Estimates, from a fitted model

Columns: ML-estimated energy gap [eV]; ML-estimated electronic permittivity; ML-estimated Debye temperature θ_D [K]
CsSbP2Se6: 2.10 6.6 150
K₃Ag₂Bi₅Se₁₀: 0.71 12.6 180
Pnma Ge₀.₆₄Sn₀.₃₆S: 1.37 11.7 250
InSb₂O₄Cl: 2.79 4.88 290
Na₂Cd(SnS₃)₂: 2.61 4.58 200
In₀.₀₄Ga₀.₉₆N: 3.10 5.1 610
Y₁.₂In₀.₈O₃: 4.05 3.70 450
Zn0.3Hg0.7Se: 0.47 9.5 170